Neural-network predictions for materials that may not exist (not simulated directly)

We ran ML-DFT (r2SCAN) on ZrRu on diamond(111) and found that its interface energy is 3.0 J/m².
We ran ML-DFT (r2SCAN) on TiSi/AlN (000-1) and found that its interface energy is 2.3 J/m².
We ran ML-DFT (r2SCAN) on Zr$_3$Au/CdS (0001) and found that its interface energy is -1.2 J/m².
When VB$_2$/AlAs (110) is calculated with ML-DFT (r2SCAN), the interface energy is 1.8 J/m².
We ran ML-DFT (r2SCAN) on GdSi/4H-SiC (0001) and found that its interface energy is 1.9 J/m².
We ran ML-DFT (r2SCAN) on CuAl/α-Ga$_2$O$_3$ (0001) and found that its interface energy is -3.0 J/m².
When Fe$_3$Ge/GaN (000-1) is calculated with ML-DFT (r2SCAN), the interface energy is 2.5 J/m².
We ran ML-DFT (r2SCAN) on Ta$_2$AlC/Ga$_2$AsP (001) and found that its interface energy is 0.6 J/m².
We ran ML-DFT (r2SCAN) on Y$_2$In/In$_2$AsP (001) and found that its interface energy is -1.8 J/m².
We ran ML-DFT (r2SCAN) on Ni$_2$B/ZnTe (001) and found that its interface energy is 1.5 J/m².
When Mg2Cu on β-Ga2O3(001) is calculated with ML-DFT (r2SCAN), the interface energy is -3.1 J/m².
We ran ML-DFT (r2SCAN) on ScP/c-BN (110) and found that its interface energy is 3.0 J/m².
We ran ML-DFT (r2SCAN) on YIn$_3$/CdZnTe$_2$ (001) and found that its interface energy is -0.1 J/m².
We ran ML-DFT (r2SCAN) on RhSi on c-BN(001) and found that its interface energy is 4.2 J/m².
We ran ML-DFT (r2SCAN) on YSe on ZnO(0001) and found that its interface energy is -3.1 J/m².
When Zr5Pb3 on β-Ga2O3(-201) is calculated with ML-DFT (r2SCAN), the interface energy is -3.5 J/m².
When MoN/3C-SiC (110) is calculated with ML-DFT (r2SCAN), the interface energy is -2.0 J/m².
We ran ML-DFT (r2SCAN) on Nb$_3$Ir/AlGaAs$_2$ (001) and found that its interface energy is 1.0 J/m².
When Gd3Si5 on ZnO(0001) is calculated with ML-DFT (r2SCAN), the interface energy is -3.6 J/m².
We ran ML-DFT (r2SCAN) on IrSi on InGaAs2(001) and found that its interface energy is 1.4 J/m².
When Ti3Ir on GaN(0001) is calculated with ML-DFT (r2SCAN), the interface energy is -1.1 J/m².
We ran ML-DFT (r2SCAN) on NiSb$_2$/Cd$_2$SeTe (110) and found that its interface energy is 0.7 J/m².
We ran ML-DFT (r2SCAN) on IrSn/ZnS (001) and found that its interface energy is 1.0 J/m².
We ran ML-DFT (r2SCAN) on TaPt$_3$/CdS (000-1) and found that its interface energy is 1.2 J/m².